These calculated values have been blurred a little, so none is exact

With approximate DFT-HSE06, we obtain for a nearest-neighbor N_O–Ti_Hf pair in zircon-type HfSiO₄ (remark: N_O–Ti_Hf(+4) may not be converged; the host may rearrange around N_O–Ti_Hf(+4)) an Ec − ε(+4/+3) of 6.65 eV.
Calculations on a nearest-neighbor C_N–V_Al pair in 2H-AlN with approximate DFT-HSE06 (remark: C_N–v_Al can rearrange into a lower defect) yield an Ec − ε(−2/−3) of 2.51 eV.